Learned estimates of DFT results for known or invented materials (not first-principles results):

Ir2Si/AlAs(001) Schottky junction by ML-DFT-r2SCAN => interface energy E_int 0.81 J/m²